Machine-learning estimates, not calculations

interface between CuZn(110) and N-terminated Ta₂N(0001) (ε-Fe2N structure)
functional: surrogate r2SCAN+rVV10
remark: this method has passed no lab check, and failed one on pairs that react
work of separation: 1.84 J/m²

film of face-centered cubic Pt(100) on orthorhombic YGe(010)
functional: surrogate r2SCAN+rVV10
work of separation: 4.09 J/m²

I4/mcm Ta2Si(112) on Cmmm BiTi8O7(010)
functional: surrogate r2SCAN+rVV10
work of separation: 2.79 J/m²

I4/mmm HfH2(101) on P212121 GeF2(100)
functional: surrogate r2SCAN+rVV10
remark: this method failed a lab check: work of separation
work of separation: 0.62 J/m²

film of Fe2P-type Pd₂Si(112̄1) on tetragonal TaRu(110)
functional: surrogate r2SCAN+rVV10
work of separation: 3.97 J/m²

film of orthorhombic CaTi₂O₄(001) on tetragonal Sn(110)
functional: surrogate r2SCAN+rVV10
work of separation: 1.29 J/m²

film of C49 HfGe₂(001) on trigonal Sm₂O₂S(011̄1)
functional: surrogate r2SCAN+rVV10
remark: this method failed a lab check: work of separation
work of separation: 1.4 J/m²

film of face-centered cubic Pd(100) on cubic BeS(100)
functional: surrogate r2SCAN+rVV10
remark: this method failed a lab check: work of separation
work of separation: 1.83 J/m²

P-3m1 Ta2C(01-11) on Im-3m Na(110)
functional: surrogate r2SCAN+rVV10
work of separation: 1.37 J/m²

film of tetragonal Mo₂N(001) on orthorhombic PdGe(101)
functional: surrogate r2SCAN+rVV10
work of separation: 2.78 J/m²

film of tetragonal Zr₂Si(101) on tetragonal AgAlSe₂(101)
functional: surrogate r2SCAN+rVV10
remark: this method failed a lab check: work of separation
work of separation: 2.03 J/m²

film of cubic Sr₃SnO(100) on rhombohedral Bi₂Te₃(0001)
functional: surrogate r2SCAN+rVV10
remark: this method failed a lab check: work of separation
work of separation: 1.15 J/m²

film of cubic Fe(110) on tetragonal Tb₂O₂Te(103)
functional: surrogate r2SCAN+rVV10
remark: this method failed a lab check: work of separation
work of separation: 1.77 J/m²

interface between W(110) and SrO(110) (rock salt structure)
functional: surrogate r2SCAN+rVV10
remark: this method failed a lab check: a work of adhesion's change between two substrates
work of separation: 1.89 J/m²

film of trigonal TiSe₂(0001) on orthorhombic PtO₂(010)
functional: surrogate r2SCAN+rVV10
remark: this method failed a lab check: work of separation
work of separation: 0.36 J/m²

film of orthorhombic MoGe₂(101) on cubic PtAl(100)
functional: surrogate r2SCAN+rVV10
work of separation: 2.5 J/m²